These calculated values have been blurred a little, so none is exact

approximate r2SCAN gives interstitial Be (Be_i) diffusion in zinc blende ZnTe (charge state +2) a migration energy (Em) for three-dimensional transport of 0.33 eV.